These calculated values have been blurred a little, so none is exact.

Method: approximate DFT-r2SCAN; property: migration barrier in all three dimensions; structure: Ru migration by the interstitial mechanism in LaAlO3 (R-3c, rhombohedral, charge +1, unpaired electrons: 1); value: about 2.15 eV.
The valence-band edge of Al$_{0.6875}$Ga$_{0.3125}$As above that of GaAs for Al0.6875Ga0.3125As/GaAs on Al0.6875Ga0.3125As(001), according to approximate HSE06+SOC, is about -0.4 eV.
In approximate DFT-HSE06, the binding energy E$_{b}$ (energy released on pairing) for $\mathrm{V_{O}}^{0}$ + $\mathrm{V_{O}}^{0}$ → ($\mathrm{V_{O}}$-$\mathrm{V_{O}}$)$^{0}$ associated with an oxygen vacancy neighboring an oxygen vacancy ($\mathrm{V_{O}}$–$\mathrm{V_{O}}$) in bixbyite Y$_{2}$O$_{3}$ is 0.34 eV.
System: migration of the chlorine interstitial in β-Ga$_{2}$O$_{3}$ (C2/m, No. 12, q = +1); functional: approximate DFT-r2SCAN; upper-bound migration barrier for 3D percolation: 2.42 eV.
Next is Hf on Al's site next to Hf on Al's site in alpha-Al2O3 (R-3c), where approximate DFT-HSE06 puts the (0/1-) thermodynamic transition level below the conduction band edge at 1.04 eV.
In approximate DFT-HSE06, the impurity segregation energy (interface minus bulk In$_{0.5}$Al$_{0.5}$As) associated with the In$_{0.5}$Al$_{0.5}$As/In$_{0.5}$Ga$_{0.5}$As(001) heterostructure with an interfacial As atom replaced by P (1.44 x 10^14 cm^-2) is about 0.0 eV.
In approximate r2SCAN+rVV10 with HSE06 band edges, the valence-band edge of CuGaS$_{2}$ above that of BeO associated with the tetragonal CuGaS$_{2}$(101)/hexagonal BeO(11-20) interface is 3.14 eV.
Turning to P63/mmc Zr(0001) on Pmc21 InGaN2(010) [wurtzite (10-10)] (remark: this method failed a lab check: work of separation), the approximate r2SCAN+rVV10 work of interfacial separation amounts to 3.39 J/m^2.
The approximate r2SCAN+rVV10 with HSE06 band edges prediction for the electron Schottky barrier of fcc Pd(111)/rhombohedral BaSiF$_{6}$(11-20) (remark: this method failed a lab check: a barrier's change between two metals on one substrate) is about 5.2 eV.
If you need the (2+/1+) thermodynamic transition level above the valence band edge for fluorine replacing oxygen neighboring nitrogen replacing oxygen ($\mathrm{F_{O}}$–$\mathrm{N_{O}}$) in hexagonal La$_{2}$O$_{3}$ (P-3m1, No. 164) (remark: F_O–N_O(+2) has rearranged away from the named sites; the host may rearrange around F_O–N_O(+2); F_O–N_O(+1) is lower with its parts further apart), approximate PBE0 gives about 2.4 eV.
The entry for Fd-3m LaRu2(110) on F-43m ScAuSn(110) (remark: this method failed a lab check: a barrier's change between two metals on one substrate) records the approximate r2SCAN+rVV10 with HSE06 band edges hole Schottky barrier as -0.22 eV.
